Within ML-r2SCAN+rVV10, a (010)-oriented surface of LaIn2O3F3 in P21/c is found to have a surface energy γ of 0.91 J/m^2.